{"compound": "amorphous As81La10Al9 oxide", "method": "ML-r2SCAN", "remark": "a learned potential made the glass", "formation energy per atom [eV per atom]": -2.1}